monolayer InSe on Mo(111) by ML-r²SCAN+rVV10 with HSE06 band edges (remark: this method failed a lab check) → φBn 1.00 eV
monolayer WSi2N4 contacted by Ru(10-11) by ML-r²SCAN+rVV10 with HSE06 band edges (remark: this method failed a lab check) → φBn 0.61 eV
monolayer h-BN contacted by Hf(0001) by ML-r²SCAN+rVV10 with HSE06 band edges (remark: this method failed a lab check) → φBn 2.02 eV
monolayer Sb2Te3 contacted by As(0001) by ML-r²SCAN+rVV10 with HSE06 band edges (remark: this method failed a lab check) → φBn -0.11 eV
monolayer MoSe2 contacted by Zn(10-10) by ML-r²SCAN+rVV10 with HSE06 band edges (remark: this method failed a lab check) → φBn 0.71 eV
monolayer WSi2N4 contacted by Ti3C2Cl2 by ML-r²SCAN+rVV10 with HSE06 band edges (remark: this method failed a lab check) → φBn 1.90 eV
monolayer ZrSe3 on Ru(10-11) by ML-r²SCAN+rVV10 with HSE06 band edges (remark: this method failed a lab check) → φBn 0.14 eV
monolayer WS2 contacted by NiTe2 by ML-r²SCAN+rVV10 with HSE06 band edges (remark: this method failed a lab check) → φBn 0.84 eV
monolayer α-In2Se3 (octahedral In down) contacted by NiSi2(111) by ML-r²SCAN+rVV10 with HSE06 band edges (remark: this method failed a lab check) → φBn -0.44 eV
monolayer PtS2 on Ru(10-10) by ML-r²SCAN+rVV10 with HSE06 band edges (remark: this method failed a lab check) → φBn 1.60 eV
monolayer SnS2 on PtTe2 by ML-r²SCAN+rVV10 with HSE06 band edges (remark: this method failed a lab check) → φBn 0.22 eV
monolayer Bi2Se3 contacted by Pd(111) by ML-r²SCAN+rVV10 with HSE06 band edges (remark: this method failed a lab check) → φBn -0.49 eV
monolayer TiS3 on Cu(100) by ML-r²SCAN+rVV10 with HSE06 band edges (remark: this method failed a lab check) → φBn 0.20 eV
monolayer ZrNCl on Bi(01-12) by ML-r²SCAN+rVV10 with HSE06 band edges (remark: this method failed a lab check) → φBn 0.19 eV
monolayer ZrSe2 contacted by Cu(110) by ML-r²SCAN+rVV10 with HSE06 band edges (remark: this method failed a lab check) → φBn 0.24 eV
monolayer PtTe2 contacted by ZrN(100) by ML-r²SCAN+rVV10 with HSE06 band edges (remark: this method failed a lab check) → φBn 0.60 eV
monolayer MoSe2 contacted by RhTe2 by ML-r²SCAN+rVV10 with HSE06 band edges (remark: this method failed a lab check) → φBn 0.99 eV
monolayer BiOI contacted by Ta(111) by ML-r²SCAN+rVV10 with HSE06 band edges (remark: this method failed a lab check) → φBn -0.69 eV
monolayer GaTe contacted by NbN(100) by ML-r²SCAN+rVV10 with HSE06 band edges (remark: this method failed a lab check) → φBn 0.28 eV
monolayer BiOI contacted by Cu3Au(111) by ML-r²SCAN+rVV10 with HSE06 band edges (remark: this method failed a lab check) → φBn -0.45 eV
monolayer h-BN contacted by Ru(10-10) by ML-r²SCAN+rVV10 with HSE06 band edges (remark: this method failed a lab check) → φBn 2.38 eV
monolayer InSe contacted by VS2 by ML-r²SCAN+rVV10 with HSE06 band edges (remark: this method failed a lab check) → φBn 1.40 eV
monolayer SnSe on Ni(111) by ML-r²SCAN+rVV10 with HSE06 band edges (remark: this method failed a lab check) → φBn 0.59 eV
monolayer PtSe2 contacted by Re(10-10) by ML-r²SCAN+rVV10 with HSE06 band edges (remark: this method failed a lab check) → φBn 1.52 eV
monolayer ZrS2 on Td-WTe2 by ML-r²SCAN+rVV10 with HSE06 band edges (remark: this method failed a lab check) → φBn 0.26 eV
monolayer PtS2 contacted by Y(0001) by ML-r²SCAN+rVV10 with HSE06 band edges (remark: this method failed a lab check) → φBn 1.57 eV
monolayer ZrS2 contacted by VS2 by ML-r²SCAN+rVV10 with HSE06 band edges (remark: this method failed a lab check) → φBn 0.59 eV
monolayer WS2 on TiN(100) by ML-r²SCAN+rVV10 with HSE06 band edges (remark: this method failed a lab check) → φBn 0.12 eV
monolayer TiS3 contacted by TaSe2 by ML-r²SCAN+rVV10 with HSE06 band edges (remark: this method failed a lab check) → φBn 0.79 eV
monolayer α-In2Se3 (octahedral In down) contacted by Td-MoTe2 by ML-r²SCAN+rVV10 with HSE06 band edges (remark: this method failed a lab check) → φBn -0.18 eV
monolayer PdSe2 contacted by RuO2(110) by ML-r²SCAN+rVV10 with HSE06 band edges (remark: this method failed a lab check) → φBn 1.33 eV